# Machine-learning estimates for possibly hypothetical materials (not calculations)

We ran ML-r2SCAN on triclinic RbB(SO4)2 (space group #2) and found that its effective hole mass is 13 m_0.

We ran ML-r²SCAN+rVV10 on rhombohedral ordered Cs0.125Na0.375K0.5Br (space group #166) and found that its effective hole mass is 3.2 m_0.

We ran ML-r²SCAN+rVV10 on Tl2H2S (space group R-3m) and found that its effective hole mass is 0.4 m_0.

We ran ML-r2SCAN on hexagonal lanthanum fluorosulfide (LaSF) (space group #194) and found that its effective hole mass is 1.3 m_0.